ML-HSE06 on a learned potential's paths gives Ag migration by the interstitial mechanism in Ag2BeSiS4 in Pmn21 (charge: 1, path: the easiest) a migration barrier of 0.1 eV.

ML-r2SCAN+U on a learned potential's paths predicts that O migration by the vacancy mechanism in TiO2 in P21/c (charge: -2, path: the easiest) has a migration barrier of 0.9 eV.

ML-HSE06 on a learned potential's paths gives La hopping between interstitial positions in Mn2La3Sb3O14 in No. 166 (ion charge: 3, path: the easiest) a migration barrier of 2.2 eV.

ML-r2SCAN on a learned potential's paths predicts that V_Zn migration in Zn2W in No. 70 (path: the easiest) has a migration barrier of 0.4 eV.